Machine-learning estimates, not calculations

At the estimated HSE level, Mg on Ca's site next to interstitial vanadium (V, which isn't a vacancy) in CaF2 (space group Fm-3m) shows a complex binding energy (neutral pair from neutral constituents, energy released on pairing) of 0.46 eV.
According to surrogate HSE06, the nearest-neighbour configuration of Ta on the Sn sublattice and Ni at an interstitial site in rutile SnO2 has a binding energy when E_F lies at mid-gap of -0.68 eV.
At the estimated HSE06 level, Nb at a site normally held by Mo and F substituting for S side by side in 2H-MoS2 shows a complex binding energy, F_S(+1) + Nb_Mo(-1) → F_S–Nb_Mo(0) of 0.79 eV.
According to ML-estimated HSE06, Mg substituting for Be beside Li at a Be site in wurtzite BeO has a pair binding energy (Li_Be(0) + Mg_Be(+1) → Li_Be–Mg_Be(+1)) of 0.39 eV.
At the estimated HSE06 level, the Sc_Al-Zn_Al pair in corundum (Al2O3) shows a binding energy (positive if they attract) (Sc_Al(0) + Zn_Al(-1) → Sc_Al–Zn_Al(-1)) of 0.11 eV.
At the ML-predicted HSE06 level, a nearest-neighbor pair of interstitial K and Zr in place of one Zn atom in zinc-blende ZnSe shows a binding energy (positive if they attract) (Zr_Zn(+1) + K_i(+1) → Zr_Zn–K_i(+2)) of -0.27 eV.
At the surrogate HSE06 level, substitutional Zr on the Hf site in the first coordination shell of Re on the Hf sublattice in HfO2 (space group Pca21) shows an energy lowering upon pairing, Re_Hf(-4) + Zr_Hf(0) → Re_Hf–Zr_Hf(-4) of 0.15 eV.
According to ML-predicted HSE06, Zn on Si's site next to a vacancy of Ge in zinc-blende SiGe (space group F-43m) (an ordered alloy) has a charge-conserving binding energy for Zn_Si(-2) + v_Ge(0) → Zn_Si–v_Ge(-2) of 1.14 eV.
At the surrogate HSE06 level, Br on N's site next to P on N's site in wurtzite GaN shows a complex binding energy for total charge 0 of 0.13 eV.
At the ML-HSE06 level, the Na_Sr-Ni_Sr pair in antiferrodistortive SrTiO3 shows a defect-pair binding energy for Na_Sr(-1) + Ni_Sr(0) → Na_Sr–Ni_Sr(-1) of -0.09 eV.
At the ML-HSE06 level, a vacancy of Si next to interstitial K in beta-Si3N4 (space group P63/m) shows a E_B (neutral) of 6.87 eV.
According to ML-predicted HSE06, Ge on Si's site next to Sn on C's site in 4H-SiC has a binding energy with the Fermi level at the conduction band's bottom of -0.18 eV.
At the estimated HSE06 level, a Re_In substitution paired with an In vacancy in zinc-blende InP (space group F-43m) shows a binding energy with pair and constituents neutral of 1.65 eV.
According to ML-HSE06 hybrid DFT, platinum on a lattice site complexed with vanadium on a lattice site in cubic carbon (space group Fd3̄m) has a binding energy (positive if they attract) (Pt_C(-1) + vanadium_C(0) → Pt_C–vanadium_C(-1)) of 3.08 eV.
According to ML-estimated HSE06, a nearest-neighbor pair of an extra, interstitial H atom and Br replacing an As atom in zinc-blende GaAs (space group F-43m) has a pair binding energy (Br_As(+2) + H_i(-1) → Br_As–H_i(+1)) of 1.36 eV.
At the ML-HSE06 level, As substituting for Ti immediately neighbouring a vacant Ti site in rutile TiO2 shows an energy gain upon As_Ti(+1) + v_Ti(0) → As_Ti–v_Ti(+1) of 0.26 eV.
According to surrogate HSE06, a Mg_Al substitution next to substitutional N on the Al sublattice in wurtzite AlN (space group P63mc) has a complex binding energy for total charge 0 of 0.95 eV.
According to ML-estimated HSE06, the nearest-neighbour pair of Mg occupying one B site and Ga at a site normally held by B in bulk hexagonal BN has a E_B (neutral) of 0.5 eV.
At the ML-predicted HSE06 level, Ba on the Ga site next to substitutional Be on the Ga sublattice in CuAu-I ordered InGaAs2 (an ordered alloy) shows a binding energy (positive if they attract) (Ba_Ga(+1) + Be_Ga(-1) → Ba_Ga–Be_Ga(0)) of 0.68 eV.
According to estimated HSE06, a C_i interstitial next to a Co interstitial in silicon has a pair binding energy (C_i(0) + Co_i(+1) → C_i–Co_i(+1)) of 0.99 eV.
At the surrogate HSE06 level, the Cd_Si-O_N complex in Si2N2O (space group Cmc21) shows a binding energy (positive if they attract) (Cd_Si(-2) + O_N(+1) → Cd_Si–O_N(-1)) of 3.01 eV.
At the surrogate HSE06 level, the Hf_Zr substitutional defect next to one Cl atom in place of a host O atom in monoclinic ZrO2 shows a charge-neutral pair binding energy of 0.09 eV.
At the surrogate HSE06 level, substitutional P on the Hf sublattice beside Ca replacing a Hf atom in HfZrO4 (space group Pc) (an ordered alloy) shows a binding energy with the Fermi level at mid-gap of 0.79 eV.
At the ML-HSE06 level, the nearest-neighbour configuration of the Fe interstitial and a single Sr atom replacing La in hexagonal La2O3 shows a stabilization energy of the pair in Sr_La(-1) + Fe_i(-2) → Sr_La–Fe_i(-3) of 0.02 eV.